Estimates for ideal, clean interfaces

- fcc Cu(111) grown on hexagonal NbN(10-10): estimated r2SCAN+rVV10 work of separation 2.2 J/m^2